According to ML-r2SCAN, Ba$_4$LuSbO$_8$ (No. 65) has a CBM effective mass of 0.52 m_e.

According to ML-r2SCAN+rVV10, SrCaSmBiO$_6$ (No. 2) has a CBM effective mass of 0.74 m_e.